Estimates, from a fitted model

# ML-estimated volume per atom [Å³]; ML-estimated Debye temperature [K]
MgCoZnMnZr4O12 (R-3, no. 148), 11.56 526
ordered Rb0.5Na3.5SiS4, 23.4 272
BaBPtN, 16.96 276
DyZnPd2, 17.72 221
Y6BBi2, 26.8 247
Sb0.46Bi0.54SI (Pnma, no. 62), 29.8 142
Cl2FeGa6H6N2S2, 15.32 264
SbC3INS2F6, 18.81 158